Estimates for ideal, clean interfaces

- cubic CsF (110) deposited on monoclinic BaBiO3 (111): surrogate r²SCAN+rVV10 work of separation 0.89 J/m²